Values estimated by a neural network for possibly hypothetical materials (not simulated directly).

Q: What does ML-DFT (r2SCAN) give for triclinic MnCu7Zn4 [P-1, triclinic]?
A: The maximum integrated spin magnetization within an atomic sphere is 3.93 μ_B.

Q: What does ML-r²SCAN+U give for monoclinic EuCoF5 [C2/c, monoclinic]?
A: The maximum integrated spin magnetization within an atomic sphere is 5.83 μ_B.

Q: What does ML-r²SCAN+U give for tetragonal Rb3U3Zn18Sb2As [I-4, tetragonal]?
A: The maximum integrated spin magnetization within an atomic sphere is 2.46 μ_B.

Q: What does ML-DFT (r2SCAN) give for orthorhombic Mg2CoRuAs2 [Ibam, orthorhombic]?
A: The maximum integrated spin magnetization within an atomic sphere is 0.94 μ_B.

Task: estimate the ML-DFT (r2SCAN) result for tetragonal MgZrMo2Ge2 [P4mm, tetragonal].
Answer: maximum integrated spin magnetization within an atomic sphere 0.32 μ_B

Task: estimate the ML-DFT (r2SCAN) result for monoclinic Cu2GeF8 [C2/m, monoclinic].
Answer: maximum integrated spin magnetization within an atomic sphere 0.81 μ_B

Q: What does ML-DFT (r2SCAN) give for tetragonal MnAl6ZnCo7Ge [I-4m2, tetragonal]?
A: The maximum integrated spin magnetization within an atomic sphere is 3.26 μ_B.

Q: What does ML-r²SCAN+U give for triclinic Mn3FeCr2(SbO4)6 [P1, triclinic]?
A: The maximum integrated spin magnetization within an atomic sphere is 3.74 μ_B.

Task: estimate the ML-DFT (r2SCAN) result for tetragonal TaCoRu2 [P4/mmm, tetragonal].
Answer: maximum integrated spin magnetization within an atomic sphere 1.48 μ_B

Q: What does ML-DFT (r2SCAN) give for orthorhombic Ta3Ru2 [Cmmm, orthorhombic]?
A: The maximum integrated spin magnetization within an atomic sphere is 0.42 μ_B.

Q: What does ML-r²SCAN+U give for monoclinic CuSnWO6 [C2/c, monoclinic]?
A: The maximum integrated spin magnetization within an atomic sphere is 0.76 μ_B.

Task: estimate the ML-DFT (r2SCAN) result for GaIrAsO6 [P-31c].
Answer: maximum integrated spin magnetization within an atomic sphere 0.40 μ_B